Estimates, from a fitted model

# ML-estimated bulk modulus [GPa]; ML-estimated mean atomic volume [Å³ per atom]; ML-estimated modulus of elasticity [gigapascals]; ML-estimated thermal conductivity [W/m·K]
O12 Re1 Sb4: 71 13.49 120 3.37
Cs2 Eu2 Fe12 Si15 Ta4: 120 15.98 190 3.39
Hg2 La6 O27 Ti8: 150 12.53 180 1.37
Fe4 Rb1 Sn12: 67 22.2 90 6.1
Ge1 O4 Ti1: 215 10.06 260 4.97
Cl5 Gd1 K2: 22.5 28.0 26 1.15
Ni₃.₈Al₀.₂B₃: 221 8.65 260 23.2
Co1 In13: 46.3 25.1 45 26.0
Cr6 Cu3 La1 O21 Ta3: 195 10.55 250 2.95
Li1 N3 Sr2 Zn2 (C2/c): 82 15.07 120 3.30
Ir3 N1: 349 12.19 400 41.7
ReC2 (Pnnm): 397 9.14 696 105